A fitted model's guesses for real and hypothetical materials (not simulated directly).

formula, symmetry, theory, ρλ figure of merit along the worst transport axis [×10⁻¹⁶ Ω m²]
CrPd3Co, "C2/c, monoclinic", ML-r²SCAN, 19.8
In8Pb2Sn, "R-3m, rhombohedral", ML-r²SCAN, 13.2